Calculated results with some random noise added

At the approximate hybrid DFT (HSE06) level, a Cu interstitial complexed with a Si-for-Hf substitution (Cu_i–Si_Hf) in monoclinic hafnium oxide shows a binding energy E_b (energy cost of separating the pair) for (Si_Hf–Cu_i)^{3+} from Si_Hf^{+} + Cu_i^{2+} of 0.99 eV. At the approximate hybrid DFT (HSE06) level, a Ga-for-Hf substitution complexed with a C-for-O substitution (Ga_Hf–C_O) in ordered Hf0.5Zr0.5O2 (Pc, monoclinic) (an ordered alloy) (remark: the host may rearrange around C_O(+4)) shows a binding energy E_b (energy cost of separating the pair) for E_F at midgap of 2.58 eV.